Estimated by a model fitted to DFT

1. P4/mbm Nb3B2 (100) with a Pnnm Ti2Se (110) overlayer: ML-r2SCAN+rVV10 work of separation 4.41 J/m²
2. C2/c LiTa3O8 (110) with an I4/mmm Sr4P2O (001) overlayer: ML-r2SCAN+rVV10 work of separation 0.8 J/m²
3. Fm-3m YSb (100) with a P4_2/mnm IrO2 (110) overlayer: ML-r2SCAN+rVV10 work of separation 2.48 J/m²
4. Fddd Sc2Te3 (001) with an Im-3m Nb (100) overlayer: ML-r2SCAN+rVV10 (remark: this method failed a lab check: work of separation) work of separation 1.63 J/m²
5. I-42d SiO2 (100) with a R-3c Ga2O3 (10-11) overlayer: ML-r2SCAN+rVV10 work of separation 2.11 J/m²
6. Pmn2_1 Ag3PS4 (010) with a Pmn2_1 Cu2MgSiSe4 (010) overlayer: ML-r2SCAN+rVV10 work of separation 0.69 J/m²
7. R-3m RbLuS2 (0001) with a Fm-3m Na2O (111) overlayer: ML-r2SCAN+rVV10 work of separation 0.53 J/m²
8. R-3m SrNiF6 (11-20) with a Pmmn Cu3Ge (001) overlayer: ML-r2SCAN+rVV10 (remark: this method failed a lab check: work of separation) work of separation 1.59 J/m²